A fitted model's guesses for possibly hypothetical materials (not simulated directly).

Mg₂Ge₃Se₈ in C2/m, (111) slab, from the bulk band edges by ML-HSE06 => ionization energy 6.11 eV
Sc₃AlTiS₇ (scandium aluminum titanium sulfide) in P6₃, (101̄0) slab, from the bulk band edges by ML-r2SCAN => ionization energy 4.50 eV
CaSb2O6 in P-31m, (10-10) surface, from the bulk band edges by ML-HSE06 => ionization energy 8.42 eV
Ba3Mo2O9 in R-3c, (10-11) surface, from the bulk band edges by ML-HSE06 => ionization energy 7.20 eV
SrSb₂Te₄ in P2₁/m, (101̄) slab, from the bulk band edges by ML-r2SCAN => ionization energy 4.56 eV
C₁₄H₁₄CdO₈ in P1̄, (101) slab, from the bulk band edges by ML-r2SCAN => ionization energy 6.20 eV
SeO₃ in Cmcm, (112) slab, from the bulk band edges by ML-r2SCAN+rVV10 => ionization energy 9.11 eV
Zn₂(OH)₃Cl in Pnma, (001) slab, from the bulk band edges by ML-r2SCAN => ionization energy 6.95 eV